Estimates, from a fitted model

ML-estimated Poissons ratio
CRh3 is 0.34
NaSe0.75S1.25 is 0.30
silver hydride is 0.38
Ti0.3Cr0.7 is 0.32
I41/amd TmSbO4 is 0.31
Ni2Ga2Pr3N3 is 0.29
Zn2Ca2SiH2Se7 is 0.29
Ti2N2O is 0.30